formula & symmetry & theory & real relative permittivity (n² − k²) at 633 nm \\
\hline
TaSn2Si6 & C222 & ML-r²SCAN & 16.9 \\